{"compound": "Mn2SbO3(PO4)", "space_group": "No. 8", "method": "ML-r²SCAN+U", "phonon free energy at 1000 K [meV atom⁻¹]": -200}
{"compound": "SrAl9Cr4PO23", "space_group": "C2/c", "method": "ML-r²SCAN+U", "estimated direct gap Eg^dir [eV]": 1.91}
{"compound": "Zr-Sn-Au compound ZrSnAu", "space_group": "No. 63", "method": "ML-DFT (r2SCAN)", "bulk modulus (K) [GPa]": 119}
{"compound": "Pm-3m AuZn(111) on P63/mmc PdTe(10-11), fit 2", "method": "ML-r²SCAN+rVV10", "minimum atom–atom distance between film and substrate [angstrom]": 2.56}
{"compound": "Sc3GaAu4O12 (scandium gallium gold oxide)", "space_group": "No. 44", "system": "(010) surface plane", "method": "ML-r²SCAN+U", "estimated energy gap at the surface [eV]": 1.09}
{"compound": "Sc6GeAs2", "space_group": "No. 189", "method": "ML-DFT (r2SCAN)", "ε′(633 nm)": 1.7}
{"compound": "Te5InSe2", "space_group": "No. 139", "method": "ML-r²SCAN+rVV10", "ε2 at 1 eV excluding the intraband (Drude) term": 44.0}
{"compound": "Ti5Si3(10-10)/LaCuOS(102) interface", "method": "ML-r²SCAN+rVV10", "interface dipole [eV]": 0.72}
{"compound": "Ca-Pt-In compound CaPt4In6", "space_group": "No. 187", "method": "ML-DFT (r2SCAN)", "C_abs/V of a small sphere in water (400–700 nm) [μm²/μm³]": 21.9}
{"compound": "Sr15H15N5O4", "space_group": "No. 2", "method": "ML-r²SCAN+rVV10 shifted to the HSE06 gap", "ideal PCE at 0.5 μm absorber thickness (direct transitions only) [%]": 4.6}
{"compound": "K4Ru2OCl10 (potassium μ-oxo-bis(pentachlororuthenate(IV)))", "space_group": "No. 139", "method": "ML-r²SCAN+rVV10", "in-plane electron effective mass m*ab [m₀]": 21.2}
{"compound": "Ca2SrAs2 (calcium strontium arsenide)", "space_group": "No. 14", "method": "ML-r²SCAN+rVV10 shifted to the HSE06 gap", "optical birefringence (λ → ∞)": 0.053}